Formula & Space group & Functional & Remark & Maximum zone-center phonon frequency (no LO-TO splitting) [cm^-1] \\
\hline
tetragonal CuMg$_{2}$AlSe$_{4}$ & I$\bar{4}$2m & ML-r2SCAN & without LO-TO splitting & 358 \\
tetragonal BiNiO$_{2}$Br & I4mm & ML-r2SCAN+D4 & without LO-TO splitting & 523 \\
KZn(BH4)Cl2 & P21/m, no. 11 & ML-r2SCAN & without LO-TO splitting & 2597 \\
monoclinic SnN$_{2}$S$_{2}$ & C2/m & ML-r2SCAN+rVV10 & without LO-TO splitting & 2368 \\
Ba8PtSi2S14 & C2/m & ML-r2SCAN & without LO-TO splitting & 561 \\
monoclinic Ni$_{6}$RhGa & C2/m & ML-r2SCAN & without LO-TO splitting & 281 \\
monoclinic Se$_{4}$Br$_{2}$ & C2 & ML-r2SCAN+rVV10 & without LO-TO splitting & 252 \\
cubic CuIr$_{5}$S$_{8}$ & F$\bar{4}$3m & ML-r2SCAN & without LO-TO splitting & 417 \\
orthorhombic CsScSn$_{2}$F$_{8}$ & Immm & ML-r2SCAN & without LO-TO splitting & 524 \\
tetragonal Li$_{4}$NBr & P4/mmm & ML-r2SCAN & without LO-TO splitting & 650 \\
monoclinic CaPt$_{2}$O$_{4}$ & Pc & ML-r2SCAN+U & without LO-TO splitting & 665 \\
trigonal Ba$_{5}$Sb$_{4}$O$_{15}$ & P$\bar{3}$m1 & ML-r2SCANh & without LO-TO splitting & 791 \\
rhombohedral MgIn$_{10}$O$_{16}$ & R3m & ML-r2SCAN & without LO-TO splitting & 658 \\
Rb4LaDyAg2F12 & P-1 & ML-HSE06 & without LO-TO splitting & 482 \\
monoclinic AgPu(PO$_{4}$)$_{2}$ & C2/m & ML-r2SCAN & without LO-TO splitting & 1149 \\
orthorhombic Mg$_{5}$(BSe$_{3}$)$_{3}$Cl & Cmmm & ML-r2SCAN & without LO-TO splitting & 811 \\
rhombohedral LaPaS$_{4}$ & R$\bar{3}$m & ML-r2SCANh & without LO-TO splitting & 317 \\
KZn4(BO3)3 & C2 & ML-r2SCAN & without LO-TO splitting & 1363 \\
LaO & P21/c & ML-r2SCAN & without LO-TO splitting & 390 \\
rhombohedral Sr$_{3}$BiVO$_{8}$ & R3m & ML-r2SCAN & without LO-TO splitting & 845 \\
monoclinic Zn$_{3}$Po$_{2}$Se & Cc & ML-r2SCAN+rVV10 & without LO-TO splitting & 200 \\
Zn2SiS4 & Imma & ML-r2SCAN & without LO-TO splitting & 508 \\
monoclinic Li$_{2}$Mg$_{3}$Se$_{6}$ & C2/m & ML-r2SCAN & without LO-TO splitting & 318 \\
hexagonal V$_{4}$ZnN$_{3}$ & P6$_{3}$/mmc & ML-r2SCAN & without LO-TO splitting & 653 \\
orthorhombic Dy$_{3}$Se$_{2}$Cl$_{5}$ & Pnma & ML-r2SCAN & without LO-TO splitting & 273 \\
trigonal CaCoRuO$_{6}$ & P312 & ML-PBEsol+U & without LO-TO splitting & 707 \\
tetragonal MnGa$_{2}$S$_{4}$ & P$\bar{4}$2m & ML-r2SCAN & without LO-TO splitting & 373 \\
monoclinic Li$_{2}$TiO$_{3}$ & C2/m & ML-r2SCAN & without LO-TO splitting & 702 \\
monoclinic Li$_{2}$TiV$_{2}$O$_{6}$ & C2/m & ML-r2SCAN & without LO-TO splitting & 664 \\
orthorhombic RuAu$_{2}$ & Pnnm & ML-r2SCAN & without LO-TO splitting & 206 \\
RbCuAlF6 & Pnma & ML-r2SCAN & without LO-TO splitting & 681 \\
Tm2PbS4 & Pnma & ML-HSE06 & without LO-TO splitting & 344 \\